| Formula | Symmetry | Case | Theory | Result |
|---|---|---|---|---|
| tetragonal Mg8Cd10Se7S11 | P-42_1m, tetragonal | - | ML-r2SCAN+rVV10 | isotopically pure average lattice thermal conductivity at 300 K (r2SCAN, BTE) 5 W/m·K |
| orthorhombic W5Mo2Te14 | Ama2, orthorhombic | temperature: 300 | ML-r²SCAN | isotopically pure average lattice thermal conductivity at 300 K (r2SCAN, BTE) 8 W/m·K |
| tetragonal TmAg2BO4 | I-42d, tetragonal | at 300 K | ML-r²SCAN | isotopically pure lattice thermal conductivity 2.3 W/m·K |
| monoclinic sodium aluminum tungstate | C2/c, monoclinic | - | ML-r²SCAN | isotopically pure average lattice thermal conductivity at 300 K (r2SCAN, BTE) 1.6 W/m·K |